A H interstitial in YScO₃ (yttrium orthoscandate) (No. 73) (growth conditions giving the lowest defect formation energy) was studied in ML-r²SCAN with HSE06 band edges (remark: further charges may be stable), where its defect formation energy ΔHD,q (q = -1, EF = EV) equals 5.1 eV.
N substituting for S in SbRhS (No. 198) (growth conditions giving the lowest defect formation energy) was studied in ML-r²SCAN with HSE06 band edges (remark: further charges may be stable), where its defect formation energy ΔHD,q (q = -1, EF = EV) equals 4.0 eV.
Within ML-r²SCAN with HSE06 band edges, a H interstitial in Ca₂LaNbO₆ (No. 146) (growth conditions giving the lowest defect formation energy) (remark: further charges may be stable) is found to have a defect formation energy ΔHD,q (q = -1, EF = EV) of 5.6 eV.
Cr substituting for Al in Al₂GeO₄F₂ (No. 62) (growth conditions giving the lowest defect formation energy) was studied in ML-r²SCAN with HSE06 band edges (remark: further charges may be stable), where its defect formation energy ΔHD,q (q = -1, EF = EV) equals 6.7 eV.
A H interstitial in CdSiAsP (No. 24) (growth conditions giving the lowest defect formation energy) was studied in ML-r²SCAN with HSE06 band edges (remark: further charges may be stable), where its defect formation energy ΔHD,q (q = -1, EF = EV) equals 2.9 eV.
Interstitial H in MgCN2 (R-3m) (in the growth that favours it most) was studied in ML-r²SCAN with HSE06 band edges (remark: further charges may be stable), where its defect formation energy ΔHD,q (q = -1, EF = EV) equals 5.3 eV.
Within ML-r²SCAN+rVV10 with HSE06 band edges, a H interstitial in ordered Cd₀.₈₇₅Zn₀.₁₂₅Te (No. 216) (growth conditions giving the lowest defect formation energy) (remark: further charges may be stable) is found to have a defect formation energy ΔHD,q (q = -1, EF = EV) of 3.2 eV.
Na vacancy in NaCdSb (P4/nmm) (in the growth that favours it most) was studied in ML-r²SCAN+rVV10 with HSE06 band edges (remark: further charges may be stable), where its defect formation energy ΔHD,q (q = -1, EF = EV) equals 0.4 eV.
Mo substituting for vanadium in Sr₂V₂O₇ (distrontium divanadate) (No. 12) (growth conditions giving the lowest defect formation energy) was studied in ML-r²SCAN with HSE06 band edges (remark: further charges may be stable), where its defect formation energy ΔHD,q (q = -1, EF = EV) equals 6.0 eV.
La substituting for Ba in BaS (barium monosulfide) (No. 225) (growth conditions giving the lowest defect formation energy) was studied in ML-r²SCAN+rVV10 with HSE06 band edges (remark: further charges may be stable), where its defect formation energy ΔHD,q (q = -1, EF = EV) equals 4.1 eV.
Within ML-r²SCAN with HSE06 band edges, a F-site vacancy in KAsF₆ (potassium hexafluoroarsenate(V)) (No. 166) (growth conditions giving the lowest defect formation energy) (remark: further charges may be stable) is found to have a defect formation energy ΔHD,q (q = -1, EF = EV) of 6.8 eV.
Within ML-r²SCAN with HSE06 band edges, F substituting for S in CuGeAsS (No. 160) (growth conditions giving the lowest defect formation energy) (remark: further charges may be stable) is found to have a defect formation energy ΔHD,q (q = -1, EF = EV) of 1.6 eV.
Al on Si's site in BaSi2 (Pnma) (in the growth that favours it most) was studied in ML-r²SCAN with HSE06 band edges (remark: further charges may be stable), where its defect formation energy ΔHD,q (q = -1, EF = EV) equals 1.6 eV.
Within ML-r²SCAN with HSE06 band edges, Pd substituting for Zn in ordered ZnTe₀.₅S₀.₅ (No. 8) (growth conditions giving the lowest defect formation energy) (remark: further charges may be stable) is found to have a defect formation energy ΔHD,q (q = -1, EF = EV) of 2.2 eV.
Ca substituting for S in ordered W₀.₅Mo₀.₅S₂ (No. 35) (growth conditions giving the lowest defect formation energy) was studied in ML-r²SCAN+rVV10 with HSE06 band edges (remark: further charges may be stable), where its defect formation energy ΔHD,q (q = -1, EF = EV) equals 4.5 eV.
Mn on Mg's site in AgMg2GaTe4 (I-42m) (in the growth that favours it most) was studied in ML-r²SCAN+rVV10 with HSE06 band edges (remark: further charges may be stable), where its defect formation energy ΔHD,q (q = -1, EF = EV) equals 2.5 eV.
Si substituting for B in B₂S₃ (boron trisulfide) (No. 167) (growth conditions giving the lowest defect formation energy) was studied in ML-r²SCAN with HSE06 band edges (remark: further charges may be stable), where its defect formation energy ΔHD,q (q = -1, EF = EV) equals 3.6 eV.
C on Te's site in Cd4ZnTe5 (R3m) (in the growth that favours it most) was studied in ML-r²SCAN+rVV10 with HSE06 band edges (remark: further charges may be stable), where its defect formation energy ΔHD,q (q = -1, EF = EV) equals 4.6 eV.
Eu on Al's site in Al7NdN8 (Cm) (in the growth that favours it most) was studied in ML-r²SCAN with HSE06 band edges (remark: further charges may be stable), where its defect formation energy ΔHD,q (q = -1, EF = EV) equals 4.5 eV.
Within ML-r²SCAN+rVV10 with HSE06 band edges, F substituting for Te in In₂Te₃ (indium sesquitelluride) (No. 109) (growth conditions giving the lowest defect formation energy) (remark: further charges may be stable) is found to have a defect formation energy ΔHD,q (q = -1, EF = EV) of 2.4 eV.
C on As's site in CuGa3As2Te2 (P-4m2) (in the growth that favours it most) was studied in ML-r²SCAN+rVV10 with HSE06 band edges (remark: further charges may be stable), where its defect formation energy ΔHD,q (q = -1, EF = EV) equals 2.2 eV.
A Ca-site vacancy in Ca₅SrSe₆ (No. 12) (growth conditions giving the lowest defect formation energy) was studied in ML-r²SCAN+rVV10 with HSE06 band edges (remark: further charges may be stable), where its defect formation energy ΔHD,q (q = -1, EF = EV) equals 3.0 eV.
Within ML-r²SCAN+rVV10 with HSE06 band edges, antisite In on the Sb sublattice in Ba₃InSb₃ (No. 64) (growth conditions giving the lowest defect formation energy) (remark: further charges may be stable) is found to have a defect formation energy ΔHD,q (q = -1, EF = EV) of 2.0 eV.
Within ML-r²SCAN with HSE06 band edges, F substituting for O in AlGeO₃ (No. 162) (growth conditions giving the lowest defect formation energy) (remark: further charges may be stable) is found to have a defect formation energy ΔHD,q (q = -1, EF = EV) of 5.7 eV.
Sn substituting for Ge in ordered Mg₀.₅Cd₀.₅GeP₂ (No. 82) (growth conditions giving the lowest defect formation energy) was studied in ML-r²SCAN with HSE06 band edges (remark: further charges may be stable), where its defect formation energy ΔHD,q (q = -1, EF = EV) equals 2.9 eV.
Within ML-r²SCAN+rVV10 with HSE06 band edges, Br vacancy in Sr(OH)Br (Pnma) (in the growth that favours it most) (remark: further charges may be stable) is found to have a defect formation energy ΔHD,q (q = -1, EF = EV) of 7.6 eV.
Within ML-r²SCAN+rVV10 with HSE06 band edges, a H interstitial in MgIn₂SnAs₄ (No. 121) (growth conditions giving the lowest defect formation energy) (remark: further charges may be stable) is found to have a defect formation energy ΔHD,q (q = -1, EF = EV) of 2.9 eV.
Ni on Zn's site in ZnIn2TeSe3 (P1) (in the growth that favours it most) was studied in ML-r²SCAN+rVV10 with HSE06 band edges (remark: further charges may be stable), where its defect formation energy ΔHD,q (q = -1, EF = EV) equals 1.9 eV.
Within ML-r²SCAN with HSE06 band edges, antisite P on the Mg sublattice in Mg₆SbPN₂ (No. 59) (growth conditions giving the lowest defect formation energy) (remark: further charges may be stable) is found to have a defect formation energy ΔHD,q (q = -1, EF = EV) of 4.2 eV.
N substituting for S in Cu₂HgSiTe₂S₂ (No. 5) (growth conditions giving the lowest defect formation energy) was studied in ML-r²SCAN with HSE06 band edges (remark: further charges may be stable), where its defect formation energy ΔHD,q (q = -1, EF = EV) equals 3.3 eV.
Within ML-r²SCAN with HSE06 band edges, F substituting for Te in Cu₂CdGeTe₂S₂ (No. 5) (growth conditions giving the lowest defect formation energy) (remark: further charges may be stable) is found to have a defect formation energy ΔHD,q (q = -1, EF = EV) of 2.2 eV.
Within ML-r²SCAN with HSE06 band edges, Sb on Te's site in TeO2 (P41212) (in the growth that favours it most) (remark: further charges may be stable) is found to have a defect formation energy ΔHD,q (q = -1, EF = EV) of 2.6 eV.